Surrogate-model predictions

## Li(110)/CaZrO₃(001)
ML-predicted r2SCAN+rVV10 results
remark: this method failed a lab check: a work of adhesion's change between two substrates
work of separation W_sep: 1.1 J/m2

## P42/mnm RuO2(110) on Fm-3m Au(111)
ML-predicted r2SCAN+rVV10 results
work of separation W_sep: 1.2 J/m2

## P63/mmc Ta2GaC(0001) on Fd-3m NdMg2(111)
ML-predicted r2SCAN+rVV10 results
work of separation W_sep: 3.2 J/m2

## P6222 NbSi2(0001) on I4/mmm Ba2ZnN2(001)
ML-predicted r2SCAN+rVV10 results
remark: this method failed a lab check: work of separation
work of separation W_sep: 1.6 J/m2

## I4̄ ZnIn₂Se₄(100)/F4̄3m SiGe(110)
ML-predicted r2SCAN+rVV10 results
work of separation W_sep: 1.1 J/m2

## Pnnm OsSb₂(110)/P6₃mc PbI₂(0001)
ML-predicted r2SCAN+rVV10 results
work of separation W_sep: 0.2 J/m2

## P63/mmc Ti3SiC2(0001) on R-3m KLaTe2(0001)
ML-predicted r2SCAN+rVV10 results
remark: this method failed a lab check: work of separation
work of separation W_sep: 0.4 J/m2

## Pbam PbZrO₃(011)/Pnma CaH₂(001)
ML-predicted r2SCAN+rVV10 results
work of separation W_sep: 1.4 J/m2

## Ce(111)/Ti-terminated Ti₂GaC(0001)
ML-predicted r2SCAN+rVV10 results
remark: this method has passed no lab check, and failed one on pairs that react
work of separation W_sep: 3 J/m2

## P4/mmm FePt(001) on I-4 ZnIn2Te4(100)
ML-predicted r2SCAN+rVV10 results
remark: this method failed a lab check: work of separation
work of separation W_sep: 1.5 J/m2

## Pm3̄m RuAl(111)/Fm3̄m Cu(100)
ML-predicted r2SCAN+rVV10 results
work of separation W_sep: 3.6 J/m2

## R-3m PtTe(0001) on Pm-3m NbIr3(111)
ML-predicted r2SCAN+rVV10 results
work of separation W_sep: 2.1 J/m2

## Cmcm HfGe₂(001)/P6̄m2 TaN(101̄1)
ML-predicted r2SCAN+rVV10 results
work of separation W_sep: 3.5 J/m2

## Fm3̄m Co(111)/Cmcm BaPdS₂(110)
ML-predicted r2SCAN+rVV10 results
remark: this method failed a lab check: work of separation
work of separation W_sep: 1.6 J/m2

## Pm3̄m TmTl(110)/R3̄m NaN₃(011̄2)
ML-predicted r2SCAN+rVV10 results
remark: this method failed a lab check: work of separation
work of separation W_sep: 1.1 J/m2

## F-43m NiMnSb(111) on P63mc Ru7B3(0001)
ML-predicted r2SCAN+rVV10 results
work of separation W_sep: 4.4 J/m2